monoclinic Zn2MnY2S6 (#12) was studied in ML-r2SCAN, where its energy separation to the next valence band of the same spin equals 0.126 eV.
Within ML-r2SCAN, hexagonal La7Ni3 (#186) is found to have an equivalent Debye temperature for the first phonon frequency moment of 149 K.
Within ML-r2SCAN+rVV10, Cs2Mn3S4 (Ibam) (at 300 K) is found to have a lattice contribution to the thermal conductivity with 100 nm grains of 1.48 W/(m K).
triclinic CaMg2(PO4)2 (#2) was studied in ML-r2SCAN, where its Debye temp. equals 579 K.